Estimates from a network trained on simulations:

Within ML-DFT-r2SCAN, AlBaNdO4 [No. 14] (evaluated at temperature T = 300 K) is found to have a percent 4-phonon contribution to τ⁻¹ of heat-carrying phonons of 9.6.

Within ML-r²SCAN+rVV10, K2HgTe2 [Fm-3m] is found to have an elastic anisotropy index Aᵁ of 1.41.

Within ML-DFT-r2SCAN, Co15Sb4Ta [No. 123] is found to have a ferromagnetic stabilization energy relative to the lowest competing magnetic order of 9 meV per magnetic atom.

KAgZrS3 [Cc] was studied in ML-r²SCAN shifted to the HSE06 gap, where its η_max of an ideal 0.5 μm thick solar cell (direct transitions only) equals 19.1 %.

BrCl5Cs2Ir [No. 156] was studied in ML-r²SCAN+rVV10, where its spin polarization at the Fermi level equals -98 %.

Rb4S4V [No. 139] was studied in ML-DFT-r2SCAN, where its net magnetization equals 0.034 T.

Within ML-r²SCAN+rVV10, Sr2Ti3 [No. 71] is found to have a small-sphere absorption in water over the 700–1350 nm range of 5.39 μm²/μm³.

Within ML-DFT-r2SCAN, Ag10Ga2Sr [No. 69] is found to have a T_lum (film thickness 10 nm) of 32.8 %.

Within ML-DFT-r2SCAN, Mg4PdY9 [No. 194] is found to have a DOS at the Fermi level of 0.91 per eV per atom.

Within ML-r²SCAN+rVV10, Mg2TlBi2 [P21/m] is found to have a lowest principal unscreened plasma frequency of 2.13 eV.

AgPt3Ti2 [No. 12] was studied in ML-DFT-r2SCAN, where its DOS at the Fermi level equals 0.470 per eV per atom.

Sr2ScS3 [P-3m1] was studied in ML-DFT-r2SCAN, where its longitudinal speed of sound equals 5.81 km/s.